(10-2)-oriented Zr5GaBi surface (P21/m) | ML-RPBE | adsorption energy of CH3 by RPBE: -0.2 eV
(112)-oriented Ca2TaTe4 surface (P-1) | an ML model of the study of adsorption in HSE06 (starting from r2SCAN's structures) | adsorption energy of H by HSE06: -0.1 eV